Estimates, from a fitted model

# ML-estimated band gap [eV]
CoGdO3: 1.27
AgCs2AsSe4: 1.56
CsTb9Hg4Se18: 1.51
Cd4S3Te: 1.84
Pb0.4Ca0.3Sr0.3Mo0.97In0.03O4: 3.42
Na2Zn3Ge2S8: 3.18
Y1.5Nd0.5NiMnO6: 1.64
Ge0.1Pb0.93Se0.9O0.07: 0.35
Ta4Ca5O15: 4.47
SbAsTe3: 0.44
FeP3: 0.37
SrSi6ON8: 4.44
K3.27Ga2Cu0.73Se5: 2.19
Ti0.94Co0.06BrO: 1.89
CsTe0.83Cu0.17Br3: 1.43
Sm2ZnTiO6: 3.48
Mo0.72W0.28S2: 1.99
H1.2Cl0.8 [P63/mmc]: 8.13
WNa3IO4: 4.46
Al0.12Ga0.88Sb: 0.86
CoInAg2S4: 1.69
ZnHg2.22Cd0.78S2I4: 2.28
Al10Zn8B12O41: 6.50
K2GeSO6: 5.58